These calculated values have been blurred a little, so none is exact

* germanium (Ge), Vac_Ge-mediated As_Ge diffusion, doubly negative, unpaired electrons: 1: approximate HSE06 hybrid DFT (remark: At the lowest form or the saddle a carrier is only weakly bound, and spreads over much of the supercell; The program warned of excitonic_instability at the lowest form or on the highest hop, so an electronic state may not be the lowest) three-dimensional migration energy 1.24 eV
* Al2O3 (C2/m), S migration by the interstitial mechanism, θ-phase, charge -2: approximate HSE06 hybrid DFT E_m along [0 1 0] 1.26 eV
* hafnium silicate (HfSiO₄) (I4₁/amd), tin hopping between interstitial positions, zircon-type, net charge 0: approximate r2SCAN meta-GGA (remark: The lowest form's or the saddle's largest moves, in the smaller cell and then in HSE06, add up to over 0.8 Å, so HSE06's value is less sure) E_m along [0 0 1] 0.79 eV
* hafnia (HfO₂) (P2₁/c), argon hopping between interstitial positions, monoclinic, net charge 0: approximate HSE06 hybrid DFT 2D migration barrier in the (1 0 0) plane 2.67 eV
* tantalum carbide (TaC) (Fm-3m), Vac_Ta-mediated Ni_Ta diffusion, rock-salt: approximate r2SCAN meta-GGA three-dimensional migration energy 3.46 eV
* IGZO (InGaZnO₄) (P2/m), vanadium hopping between interstitial positions, ordered crystalline, doubly positive, unpaired electrons: 3: approximate HSE06 hybrid DFT (remark: In r2SCAN a form with the displaced host atom further from the guest, or the host further rearranged, lies up to 0.3 eV below the lowest compact form; At the lowest form or the saddle a carrier is only weakly bound, and spreads over much of the supercell) E_m along [0 1 0] 1.15 eV
* C (Fd-3m), vanadium migration by the interstitial mechanism, diamond-cubic, charge 0, unpaired electrons: 1: approximate r2SCAN meta-GGA three-dimensional migration energy 2.28 eV
* boron nitride (BN) (F-43m), hydrogen hopping between interstitial positions, zinc-blende, singly negative: approximate r2SCAN meta-GGA three-dimensional migration energy 1.75 eV
* gallium nitride (GaN), iron hopping between interstitial positions, doubly positive, unpaired electrons: 4: approximate r2SCAN meta-GGA 2D migration barrier in the (0 0 1) plane 1.19 eV
* ZrO2 (P21/c), S migration by the interstitial mechanism, monoclinic, charge -2: approximate r2SCAN meta-GGA (remark: r2SCAN's barrier changed by +0.90 eV from the smaller supercell to the larger, so it may not be converged in the cell's size; The r2SCAN search in 240 sites also met a path whose top is at only about 1.1 eV) 2D migration barrier in the (1 0 0) plane 2.37 eV
* LaAlO3 (R-3c), Hf migration by the interstitial mechanism, rhombohedral, charge +4: approximate r2SCAN meta-GGA (remark: In r2SCAN a form with the displaced host atom further from the guest, or the host further rearranged, lies up to 0.5 eV below the lowest compact form) three-dimensional migration energy 3.64 eV
* molybdenum (Mo), Vac_Mo-mediated In_Mo diffusion: approximate r2SCAN meta-GGA three-dimensional migration energy 1.72 eV
* SiC (F-43m), O migration by the interstitial mechanism, 3C, charge 0: approximate HSE06 hybrid DFT (remark: r2SCAN's barrier changed by +0.33 eV from the smaller supercell to the larger, so it may not be converged in the cell's size) three-dimensional migration energy 3.26 eV
* gallium(III) oxide (Ga₂O₃) (C2/m), phosphorus hopping between interstitial positions, β-phase, triply positive: approximate HSE06 hybrid DFT E_m along [0 1 0] 1.86 eV
* SnO2 (P42/mnm), Co migration by the interstitial mechanism, rutile, charge +2, unpaired electrons: 3: approximate HSE06 hybrid DFT E_m along [0 0 1] 0.06 eV
* STO (SrTiO₃) (I4/mcm), manganese hopping between interstitial positions, tetragonal, triply positive, unpaired electrons: 4: approximate r2SCAN meta-GGA three-dimensional migration energy 1.36 eV